Formula	Space group	System	Method	Remark	Result
C13H13BrN2O5	P21	(10-1) surface plane, from the bulk band edges	ML-HSE06	-	ionization potential 6.3 eV
TmCr2Si2	I4/mmm	(213) surface plane	ML-r2SCAN	-	work function φ 3.9 eV
YGe(111)/ZnSiO3(100)	-	-	ML-r2SCAN+rVV10	this method failed a lab check	W_sep 1.8 J m⁻²
Fm-3m Pd(111) on Fm-3m CaO(100), fit 2	-	-	ML-r2SCAN+rVV10 with HSE06 band edges	this method failed a lab check	n-type barrier height 3.1 eV
InTl3N4	Cm	neutral vacancy on the N sublattice (VN), N-rich	ML-r2SCAN	-	formation energy E_f -0.2 eV
K(110)/V2C(110) interface	-	-	ML-r2SCAN+rVV10	this method failed a lab check	W_sep 1.1 J m⁻²
In2AcTe	P4/mmm	-	ML-r2SCAN	-	B0 46 GPa
Nb6Pd7	R-3m	-	ML-r2SCAN	-	B0 202 GPa
Sc5InGa3	P63/mcm	-	ML-r2SCAN	-	E_f -0.6 eV/atom
La6In30SiNi2	I4/mmm	-	ML-r2SCAN	-	E_f -0.4 eV/atom
AlGe2S	P-3m1	-	ML-r2SCAN+D4	-	B0 42 GPa
Zn2PaO4(OH)	Pnma	-	ML-r2SCAN+U	-	effective mass of a hole (m*h) 2.1 m₀